Estimated by a model fitted to DFT

ML-HSE06 predicts that Au hopping via vacancies in SiC in F-43m (3C, on Si's site, paired with a vacancy of Si, charge +1) has a migration barrier of 4.99 eV.